Formula; Theory; Electron barrier [eV]
ZrO2 (001) (baddeleyite type)–Sn (100) interface; ML-r2SCAN+rVV10 with HSE06 band edges; 1.2
SiO2 (001) (α-cristobalite type)–Ce (001) interface; ML-r2SCAN+rVV10 with HSE06 band edges; 2.5
B-type pentoxide-structured Nb2O5 (111)–Ag (001) interface; ML-r2SCAN+rVV10 with HSE06 band edges; 0.5
rutile-structured ZnF2 (110)–Na (110) interface; ML-r2SCAN+rVV10 with HSE06 band edges; 0.4
Be(0001) on Ta2O5(111) (B-type pentoxide structure); ML-r2SCAN+rVV10 with HSE06 band edges; 0.9
A-type sesquioxide-structured La2O3 (0001)–Pd (001) interface; ML-r2SCAN+rVV10 with HSE06 band edges; 2.8
In2O3 (110) (bixbyite type)–Ga (010) interface; ML-r2SCAN+rVV10 with HSE06 band edges; -0.4
Ba(110) on CaZrO3(001) (orthorhombic perovskite structure); ML-r2SCAN+rVV10 with HSE06 band edges; 0.7
Sr-terminated orthorhombic perovskite-structured SrHfO3 (101)–TiN (001) interface; ML-r2SCAN+rVV10 with HSE06 band edges; 1.2
scheelite-structured HfGeO4 (001)–Pd (111) interface; ML-r2SCAN+rVV10 with HSE06 band edges; 2.3
rhombohedral trifluoride-structured AlF3 (11−20)–Zn (0001) interface; ML-r2SCAN+rVV10 with HSE06 band edges; 1.3
cubic perovskite-structured KTaO3 (110)–Cu (111) interface; ML-r2SCAN+rVV10 with HSE06 band edges; -0.4
olivine-structured BeAl2O4 (100)–Ir (001) interface; ML-r2SCAN+rVV10 with HSE06 band edges; 5.4
antifluorite-structured Na2O (111)–CuAu (101) interface; ML-r2SCAN+rVV10 with HSE06 band edges; 2.6
Mo(110) on C(001) (diamond structure); ML-r2SCAN+rVV10 with HSE06 band edges; 4.3
X2 oxyorthosilicate-structured Y2SiO5 (−111)–Pd (111) interface; ML-r2SCAN+rVV10 with HSE06 band edges; 3.7